Machine-learning estimates, not calculations

compound, functional, remark, result
Cd(0001)/La2SiO5(−101) interface, estimated r2SCAN+rVV10, this method failed a lab check: a work of adhesion's change between two substrates, ideal work of separation (W_sep) 0.54 J/m2
Fdd2 Y3Ge5(010) on Fm-3m Co2MnSn(111), estimated r2SCAN+rVV10, -, separation work 3.24 J/m2
film of trigonal Ti2O(10-10) on foordite SnNb2O6(001), estimated r2SCAN+rVV10, this method failed a lab check: work of separation, separation work 3.41 J/m2
film of cubic CsPbCl3(100) on tetragonal ZrO2(001), estimated r2SCAN+rVV10, -, separation work 0.42 J/m2
film of tetragonal Sn(110) on L12 NbIr3(110), estimated r2SCAN+rVV10, -, separation work 3.71 J/m2
film of fcc Ag(111) on hexagonal Ta5N6(0001), estimated r2SCAN+rVV10, -, separation work 2.13 J/m2
Pnma TiB(210) on Fm-3m AgCl(100), estimated r2SCAN+rVV10, this method failed a lab check: work of separation, separation work 1.64 J/m2
film of tetragonal Mn2Au(103) on rhombohedral RbDyO2(10-11), estimated r2SCAN+rVV10, this method failed a lab check: work of separation, separation work 1.11 J/m2
film of tetragonal Si3Ge(110) [diamond structure (100)] on tetragonal LiOH(001), estimated r2SCAN+rVV10, -, separation work 0.2 J/m2
film of cubic Ir(110) on orthorhombic Bi2SiO5(110), estimated r2SCAN+rVV10, this method failed a lab check: work of separation, separation work 1.66 J/m2
film of tetragonal NbTe4(110) on anti-ThCr2Si2-type Gd2BiO2(101), estimated r2SCAN+rVV10, -, separation work 0.72 J/m2
film of TiO2(101) [I41/amd] on chalcopyrite CaGeN2(110), estimated r2SCAN+rVV10, -, separation work 1.17 J/m2
P63/mmc Sr(10-10) on C2/m MgV2O6(10-1), estimated r2SCAN+rVV10, this method failed a lab check: work of separation, separation work 2.44 J/m2
film of fcc Pd(100) on orthorhombic Ca2SnO4(010), estimated r2SCAN+rVV10, this method failed a lab check: work of separation, separation work 1.72 J/m2
film of tetragonal AgAlSe2(101) on tetragonal AcOCl(001), estimated r2SCAN+rVV10, -, separation work 0.36 J/m2
film of hexagonal LiPd(0001) on hexagonal Zr(0001), estimated r2SCAN+rVV10, -, separation work 4.18 J/m2
film of fcc Co(100) on pyroxene-type BiGaO3(001), estimated r2SCAN+rVV10, this method failed a lab check: work of separation, separation work 1.32 J/m2
film of tetragonal MnIr(110) on hexagonal Hf(0001), estimated r2SCAN+rVV10, -, separation work 4.88 J/m2
film of rhombohedral PdCoO2(01-15) on orthorhombic Cu2GeTe3(010), estimated r2SCAN+rVV10, -, separation work 1.53 J/m2
P63/mmc Tl(10-10) on P63mc GaN(11-20), estimated r2SCAN+rVV10, this method failed a lab check: work of separation, separation work 0.91 J/m2
La(001) on MoSi2(001) (molybdenum disilicide structure), estimated r2SCAN+rVV10, "this method has passed no lab check, and failed one on pairs that react", ideal work of separation (W_sep) 3.22 J/m2
film of hexagonal Tm(10-11) on orthorhombic V3B4(112), estimated r2SCAN+rVV10, -, separation work 3.59 J/m2
Ce(001)/diamond-structured C(110) interface, estimated r2SCAN+rVV10, this method failed its lab check, ideal work of separation (W_sep) 4.3 J/m2
I4/mmm Gd2BiO2(103) on Pm-3m MgAu(111), estimated r2SCAN+rVV10, -, separation work 1.19 J/m2